formula  theory  remark  electron barrier [eV]
Fm-3m Co(100) on I41/amd ZrSiO4(110)  ML-r2SCAN+rVV10 with HSE06 band edges  this method failed a lab check  1.8
In(110) [I4/mmm] on CaMg2As2(0001) [P-3m1]  ML-r2SCAN+rVV10 with HSE06 band edges  this method failed a lab check  1.1
Au(111) [Fm-3m] on Rb2S5(001) [P2_12_12_1]  ML-r2SCAN+rVV10 with HSE06 band edges  this method failed a lab check  1.3
FePt(101) [P4/mmm] on RbHoO2(10-14) [R-3m]  ML-r2SCAN+rVV10 with HSE06 band edges  this method failed a lab check; 4f levels left out  2.1
ScGe(010) [Cmcm] on Cs2ZrCl6(111) [Fm-3m]  ML-r2SCAN+rVV10 with HSE06 band edges  this method failed a lab check  0.4
Fm-3m NbN(100) on Immm Sr2PdO3(001)  ML-r2SCAN+rVV10 with HSE06 band edges  this method failed a lab check  0.5
Cr2AlC(0001) [P6_3/mmc] on Li2O(111) [Fm-3m]  ML-r2SCAN+rVV10 with HSE06 band edges  this method failed a lab check  4.1
VN(100) [Fm-3m] on AlN(11-20) [P6_3mc], fit 2  ML-r2SCAN+rVV10 with HSE06 band edges  this method failed a lab check  2.9
Nb3Te4(10-10) [P6_3/m] on PtS2(0001) [P-3m1]  ML-r2SCAN+rVV10 with HSE06 band edges  this method failed a lab check  0.6
Co2MnSi(110) [Fm-3m] on KF(100) [Fm-3m], fit 2  ML-r2SCAN+rVV10 with HSE06 band edges  this method failed a lab check  3.6
P42/mnm IrO2(110) on Pnnm RuAs2(101)  ML-r2SCAN+rVV10 with HSE06 band edges  this method failed a lab check  0.5
Pt(111) [Fm-3m] on MoS2(0001) [R3m]  ML-r2SCAN+rVV10 with HSE06 band edges  this method failed a lab check  0.8
PdHg(101) [P4/mmm] on SrMg2As2(10-11) [P-3m1]  ML-r2SCAN+rVV10 with HSE06 band edges  this method failed a lab check  1.0
Cmcm YGe(010) on P-31m CdAs2O6(10-12)  ML-r2SCAN+rVV10 with HSE06 band edges  this method failed a lab check  0.0
I4/mmm Hf3Te2(001) on Fm-3m Ba2MgWO6(100)  ML-r2SCAN+rVV10 with HSE06 band edges  this method failed a lab check  2.0
NiSi(111) [Pnma] on CuRhO2(01-12) [R-3m]  ML-r2SCAN+rVV10 with HSE06 band edges  this method failed a lab check  1.2
Bi(01-12) [R-3m] on KMgH3(100) [Pm-3m]  ML-r2SCAN+rVV10 with HSE06 band edges  this method failed a lab check  2.1
FePt(101) [P4/mmm] on Na2PtO2(010) [Immm], fit 3  ML-r2SCAN+rVV10 with HSE06 band edges  this method failed a lab check  1.7
Pm-3m TiRu(100) on P-3m1 BaMg2P2(0001)  ML-r2SCAN+rVV10 with HSE06 band edges  this method failed a lab check  0.2
Fm-3m YP(100) on Cmcm Sr3Sn2O7(100)  ML-r2SCAN+rVV10 with HSE06 band edges  this method failed a lab check  0.5
Nb3Si2(100) [P4/mbm] on Ag2BaGeS4(001) [I-42m]  ML-r2SCAN+rVV10 with HSE06 band edges  this method failed a lab check  0.7
W(100) [Im-3m] on Sc2Si2O7(110) [C2/m]  ML-r2SCAN+rVV10 with HSE06 band edges  this method failed a lab check  1.4
Co(100) [Fm-3m] on CaF2(111) [Fm-3m]  ML-r2SCAN+rVV10 with HSE06 band edges  this method failed a lab check  3.3
RuO2(100) [P4_2/mnm] on Zr3N4(101) [Pnma]  ML-r2SCAN+rVV10 with HSE06 band edges  this method failed a lab check  1.3